Estimates, from a fitted model

# ML-estimated bulk modulus [GPa]
ZnCo₂Te₄ is 70
Hf₃As₄ is 122
Ni₃Mg₂S₂ is 93
Sr₃Ir₂O₆.₃Se₀.₇ is 115
Cd₂FeH₆ (No. 225) is 61
YbNiBi is 86
CoB₂Mo₅ is 296
CdSc₂O₃.₉₂Te₀.₀₈ is 167
Li3GaH6 is 23.9
Ca₁₃Al₅O₁₂F₁₇ is 100
Ag₄TeSe is 58
Ga1.95Al0.05Se3 is 44.9
MnNaO₄ is 24.3
Na5In3F14 is 45.7
V6Si3H10Cl2O25 is 42.8
PbH₆C₄S₄O₂ is 13.1